Machine-learning estimates, not calculations

Compound & Symmetry & System & Functional & Remark & Result \\
\hline
α-quartz SiO$_2$ & - & copper–vacancy defect pair (Cu$_{\mathrm{i}}$–V$_{\mathrm{Si}}$) & estimated HSE06 & shallow levels aren't counted & transition level above valence band (0/-1) 3.44 eV \\
zinc-blende GaP & F$\bar{4}$3m, No. 216 & chromium–aluminum defect pair (Cr$_{\mathrm{i}}$–Al$_{\mathrm{Ga}}$) & ML-predicted HSE06 & - & binding energy (positive if they attract) (Al_Ga(0) + Cr_i(+2) → Al_Ga–Cr_i(+2)) 0.08 eV \\
zinc-blende InP & F$\bar{4}$3m, No. 216 & vacancy–niobium defect pair (V$_{\mathrm{In}}$–Nb$_{\mathrm{In}}$) & surrogate HSE06 & shallow levels aren't counted & transition level above valence band (0/-1) 0.65 eV \\
Ga2O3 & C2/m & He migration by the interstitial mechanism, β-phase, charge 0 & ML-r2SCAN & - & migration barrier 0.52 eV \\